Surrogate-model predictions (not first-principles results).

Formula	Symmetry	Case	Theory	Remark	Result
CaNi7O8	P3m1	-	ML-r²SCAN	-	bulk modulus B 189 GPa
CoAl(110) on MoB(110) (α-MoB structure)	-	-	ML-r2SCAN+rVV10	this method failed a lab check	work of separation W_sep 3.81 J/m²
ZnSe(110) with an Y5Ge3 overlayer	-	-	ML-r²SCAN	-	interface energy per unit area -1.45 J/m²
ScTaO4 (scandium orthotantalate)	No. 13	Sc vacancy diffusion, ion charge: 3, path: the easiest	ML-r2SCAN on a learned potential's paths	-	migration barrier 2.43 eV
cubic ZrC(100) on monoclinic MgWO4(110)	-	-	ML-r2SCAN+rVV10 with HSE06 band edges	this method failed a lab check	barrier height Φ_Bn 0.63 eV
GaP (gallium monophosphide)	No. 216	Mg atom occupying a Ga lattice site	ML-r2SCAN with HSE06 band edges	further charges may be stable	E(-/0) - E_VBM 0.05 eV
LaGaO3/AgTaO3 heterojunction on SrZr0.25Ti0.75O3(001)	-	-	an ML model of a dielectric-dependent hybrid + spin-orbit coupling	this method failed a lab check	conduction-band edge of AgTaO3 above that of LaGaO3 -1.71 eV
SrSi2O5	No. 2	neutral Si-site vacancy, Si-rich	ML-r²SCAN	-	defect formation enthalpy ΔH_f 12.25 eV
Fm-3m KF(100) on R-3m GeSb2Te4(0001)	-	-	ML-r2SCAN+rVV10	this method failed a lab check	work of separation W_sep 0.19 J/m²
Ba6In2O8(O2)	No. 87	-	ML-HSE06	-	predicted bandgap energy 3.60 eV
monoclinic BIT	-	interstitial H	ML-HSE06	further charges may be stable	E(-/0) - E_VBM 3.62 eV
(001) ordered GeSiI0.5Cl0.5 surface	No. 10	-	ML-r2SCAN+rVV10	-	valence band maximum below the vacuum level 5.21 eV